Estimates for ideal, clean interfaces

Formula, Method, Remark, Result
BaMg₂P₂(0001)/InGaZnO₄(112̄0) junction, surrogate r²SCAN+rVV10, -, work of interfacial separation 1.9 J/m2
R-3m RbDyO2(10-11) on Cmc21 ZrGeTe4(010), surrogate r²SCAN+rVV10, -, work of interfacial separation 0.5 J/m2
Pnma PbBr2(100) on P42/mnm MgTa2O6(100), surrogate r²SCAN+rVV10, -, work of interfacial separation 0.5 J/m2
tetragonal ZrO₂(101)/AgCd₂GaS₄(110) junction, surrogate r²SCAN+rVV10, -, work of interfacial separation 0.6 J/m2
TaC(100)/RbErS₂(101̄1) junction, surrogate r²SCAN+rVV10, this method failed a lab check: work of separation, work of interfacial separation 0.6 J/m2
Tl(0001) deposited on C49-structured TiSi₂(010), surrogate r²SCAN+rVV10, "this method has passed no lab check, and failed one on pairs that react", work of separation (WoS) 1.3 J/m2
Cu(111) deposited on Ni₂Si(101), surrogate r²SCAN+rVV10, "this method has passed no lab check, and failed one on pairs that react", work of separation (WoS) 3.5 J/m2
CaGa₄O₇(100)/NbBO₄(110) junction, surrogate r²SCAN+rVV10, -, work of interfacial separation 1.5 J/m2
monoclinic MoO₂(010)/Ti₅Al₂C₃(0001) junction, surrogate r²SCAN+rVV10, -, work of interfacial separation 4 J/m2
Ti₃InN(111)/Cu₃Al(100) junction, surrogate r²SCAN+rVV10, -, work of interfacial separation 3.3 J/m2
Rh(111) deposited on W-terminated WC(0001), surrogate r²SCAN+rVV10, "this method has passed no lab check, and failed one on pairs that react", work of separation (WoS) 5.8 J/m2
cubic CdS(110)/Sr₃Sn₂O₇(100) junction, surrogate r²SCAN+rVV10, -, work of interfacial separation 0.6 J/m2
Pd(100)/LuIr₂(100) junction, surrogate r²SCAN+rVV10, -, work of interfacial separation 4.4 J/m2
SnF₃(100)/InP(100) junction, surrogate r²SCAN+rVV10, -, work of interfacial separation 0.7 J/m2
CuBSe₂(101)/monoclinic HfZrO₄(102̄) [ferroelectric hafnia (210)] junction, surrogate r²SCAN+rVV10, -, work of interfacial separation 1.3 J/m2
ScPd₃(100)/ZnGa₂Se₄(100) junction, surrogate r²SCAN+rVV10, this method failed a lab check: work of separation, work of interfacial separation 1.7 J/m2
TiRu(111)/PdCoO₂(011̄5) junction, surrogate r²SCAN+rVV10, -, work of interfacial separation 4.7 J/m2
P6/mmm YCo5(11-21) on Fm-3m Rh(111), surrogate r²SCAN+rVV10, -, work of interfacial separation 4.3 J/m2
Rh(001) deposited on V₂O₅(001), surrogate r²SCAN+rVV10, this method failed a lab check: a work of adhesion's change between two substrates, work of separation (WoS) 1.2 J/m2
Ni₃Se₂(101̄1)/HoAs(100) junction, surrogate r²SCAN+rVV10, -, work of interfacial separation 1.6 J/m2
AlB2-type YSi₂(101̄1)/AuZn(111) junction, surrogate r²SCAN+rVV10, -, work of interfacial separation 1.9 J/m2
NbSe₂(0001)/RbHoS₂(101̄4) junction, surrogate r²SCAN+rVV10, this method failed a lab check: work of separation, work of interfacial separation 0.4 J/m2
Fm-3m ZrC(100) on P63/mmc InSe(0001), surrogate r²SCAN+rVV10, this method failed a lab check: work of separation, work of interfacial separation 0.5 J/m2
SrF₂(110)/cubic CdS(100) junction, surrogate r²SCAN+rVV10, -, work of interfacial separation 0.7 J/m2
Mo(111)/InF₃(0001) junction, surrogate r²SCAN+rVV10, this method failed a lab check: work of separation, work of interfacial separation 1.6 J/m2
Ar(111)/tetragonal GeO₂(100) junction, surrogate r²SCAN+rVV10, -, work of interfacial separation 0.1 J/m2
Ca₃WO₆(010)/LaScO₃(001) junction, surrogate r²SCAN+rVV10, -, work of interfacial separation 2.6 J/m2
Ni₃Ge(100)/Lu₂Sn₂O₇(110) junction, surrogate r²SCAN+rVV10, this method failed a lab check: work of separation, work of interfacial separation 1.7 J/m2
Er(0001)/TiS₂(0001) junction, surrogate r²SCAN+rVV10, this method failed a lab check: work of separation, work of interfacial separation 3.5 J/m2
Fm-3m CsF(100) on F-43m AlP(110), surrogate r²SCAN+rVV10, -, work of interfacial separation 0.3 J/m2
Fm-3m YSe(100) on P4/mmm NbRu(101), surrogate r²SCAN+rVV10, -, work of interfacial separation 1.9 J/m2
Pa(101)/KH(100) junction, surrogate r²SCAN+rVV10, this method failed a lab check: work of separation, work of interfacial separation 0.9 J/m2